Surrogate-model predictions

Task: estimate the ML-predicted HSE06 result for the Sb-vacancy pair (Sb_Si–V_Si) in 3C-carborundum (F-43m) (remark: shallow levels aren't counted).
Answer: transition level below conduction band (0/-1) 0.29 eV